ML estimates for possibly hypothetical materials (not calculations).

Calculations on a (010)-oriented Hg8Te8S3O21 surface (space group P21/c) (from the bulk band edges) with ML-hybrid DFT (HSE06) yield an ionization energy of 6.9 eV.